Estimates, from a fitted model

Table. ML-estimated band gap [eV].
InSb2Se4Cl 1.37
Li1.8Na0.2Cu2TeO6 2.26
Al0.92Mn0.08N 5.01
Tl4GeSe4 1.41
PbTe0.55Se0.35S0.025O0.075 0.35
YTiF3 1.58
BaLaAgTe2S 1.84
K4Sn3O14 3.83
Mo0.94V0.06S2 1.76
LiMgP0.29V0.71O4 3.54
Nb3Te2HO12 3.38
TlGa3Si2Se2 [P-4m2] 1.21
YS2 2.16
Sb1.96Bi0.04S3 1.63
KMn2O4 1.24
VZn2LuO6 2.91
Ba3Tb2(SF4)2 4.42
Na0.8Cu0.2In5S8 1.96
Sr2GeS4 3.11
NiC2(ON)2 [C2/m] 3.47
K2La2Ti3S10 1.27
Ga6NaRhSe13Sn 1.69
ordered CdGe0.5Si0.5P2 [I-4] 2.08
RbPSeO2 3.65